ML-DFT-r2SCAN predicts that the (210) surface of SrRuS3 (Pm-3m) has an E_surf of 0.51 J m-2.
ML-r²SCAN+rVV10 predicts that the (11-1) surface of SnBi2O4 (C2/m) has an E_surf of 0.30 J m-2.